Predictions of a model fitted to DFT (not calculations).

## amorphous B55Ga45 oxynitride with 24% N
ML-DFT-r2SCAN results
remark: a learned potential made the glass
static dielectric constant: 8